Machine-learning estimates, not calculations

With surrogate HSE06, we obtain for the S_O-Na_i complex in m-HfO2 a binding energy (positive if they attract) (S_O(+6) + Na_i(+1) → S_O–Na_i(+7)) of -1.12 eV.